Output of a DFT surrogate for known or invented materials.

compound & symmetry & theory & color coordinate L* \\
\hline
Sr$_{2}$TiAl$_{16}$InRh$_{5}$ & P4/nmm & ML-DFT (r2SCAN) & 78 \\
HfPdAu & I4mm & ML-DFT (r2SCAN) & 70 \\
PdAu$_{2}$In$_{4}$ & C2/m & ML-DFT (r2SCAN) & 88 \\
Ga$_{3}$Cu$_{3}$Ge$_{2}$ & Cmmm & ML-DFT (r2SCAN) & 89 \\
Pt$_{5}$GaAs$_{2}$ & Cmmm & ML-DFT (r2SCAN) & 81 \\
Sc$_{8}$GeTe$_{12}$ & P$\bar{3}$m1 & ML-r2SCAN+rVV10 & 69 \\
ZnGaFe2Ni2Pd2 & I-4m2 & ML-DFT (r2SCAN) & 81 \\
Ca2NiP2Ru3Pt2 & Pm & ML-DFT (r2SCAN) & 78 \\
YRuCu & Imma & ML-DFT (r2SCAN) & 82 \\
HfZn$_{4}$FeSiIr$_{4}$ & Cmmm & ML-DFT (r2SCAN) & 77 \\
Ni$_{6}$GaAl$_{8}$ & R$\bar{3}$ & ML-DFT (r2SCAN) & 73 \\
CaYb$_{2}$La$_{2}$ & P4/nmm & ML-DFT (r2SCAN) & 83 \\